According to ML-r2SCAN+rVV10, Mg4BeSe5 [I-4] (remark: without LO-TO splitting) has a highest zone-center phonon of 417 cm⁻¹.
According to ML-r²SCAN, amorphous Si87Sc13 oxynitride with 38% N (remark: a learned potential made the glass) has a predicted gap with tail states of 3.14 eV.
According to ML-r2SCAN+rVV10, cubic RbF (100)/hexagonal LiO (101̄0) (remark: this method failed a lab check) has a work of separation of 0.47 J/m².
According to ML-r²SCAN, Mg6Au5In [Immm] has a formation energy of -0.52 eV per atom.
At the ML-r2SCAN+rVV10 level, orthorhombic V₂MoO₈ (010)/cubic TiIr₃ (100) (remark: this method failed a lab check) shows a work of separation of 3.39 J/m².
According to ML-r2SCAN+rVV10, amorphous Hf86Al14 oxynitride with 35% N (remark: a learned potential made the glass) has a density of 9.28 g/cm³.
According to ML-r²SCAN, Mg₇TiSi₁₆Ni₈ [P4̄3m] has a plasma frequency of 3.00 eV.
At the ML-r2SCAN on a learned potential's paths level, Co vacancy hopping in CoZr₂As [P2₁/m] (path: the easiest) shows a migration barrier of 1.60 eV.
According to ML-r2SCAN+rVV10, cadmium iodide (CdI₂) [P3̄m1] has an electron effective mass of 0.48 electron masses.
At the ML-HSE level, the (1 1 0) facet of cesium tetrachloropalladate(II) (Cs₂PdCl₄) [P4/mmm] (from the bulk band edges) shows an ionization energy of 5.70 eV.
According to ML-r2SCAN+rVV10 with HSE06 band edges, a cubic ZnS (110)/cubic ZrO₂ (111) junction has a valence offset (film less substrate) of 1.67 eV.
At the ML-r2SCAN+U level, WSrO₃F₂ [Cmc2₁] (remark: without LO-TO splitting) shows a highest zone-center phonon of 991 cm⁻¹.
At the ML-r2SCAN+rVV10 with HSE06 band edges level, C2/c SrGeO3(11-1) on P21/c ZrO2(11-1) shows a valence offset (film less substrate) of -0.93 eV.
According to ML-r²SCAN, YBa₂HO₃ [P4/nmm] has a predicted band gap of 3.69 eV.
At the ML-r²SCAN level, ZrRb₃F₇ [Cm] shows a bulk modulus of 27.8 GPa.
At the ML-HSE06+SOC level, the interface of In₀.₇₅Ga₀.₂₅As₀.₃₇₅P₀.₆₂₅ with Cd₀.₃₇₅Mg₀.₆₂₅S₀.₆₂₅Se₀.₃₇₅ (substrate: GaAs₀.₄₃₇₅Sb₀.₅₆₂₅(001)) (remark: this method failed a lab check) shows an electron barrier from the first layer into the second of 0.50 eV.
At the ML-r2SCAN+rVV10 level, SnZnCu₂Te₂Se₂ [C2] shows a bulk modulus of 60 GPa.
At the ML-r²SCAN level, the (101̄0) facet of Pt₃Ge [P6₃/mmc] shows a work function of 5.18 eV.
According to ML-r2SCAN+rVV10, cubic ScSe (100)/cubic AlP (110) (remark: this method failed a lab check) has a work of separation of 0.96 J/m².
At the ML-r2SCAN+D4 level, the (0 0 1) facet of BaTlF₅ [C2/c] shows an ionization energy of 8.07 eV.
At the ML-r2SCAN+rVV10 level, Al₃Na₂Br₅ [C2/m] shows a formation energy of -1.07 eV per atom.
According to ML-HSE06+SOC, the interface of ZnSe₁₋ₓTeₓ (x = 0.125) with InₓAl₁₋ₓP (x = 0.5) (substrate: GaAs(001)) (remark: this method failed a lab check) has a hole barrier from the first layer into the second of 0.11 eV.
According to ML-PBEsol+U, Ag₅Na₃F₈ [Cm] has an electronic permittivity of 3.44.
At the ML-HSE06, on the structure from r2SCAN level, BaZr2O5 [Cmcm] shows an electronic permittivity in HSE06 of 3.79.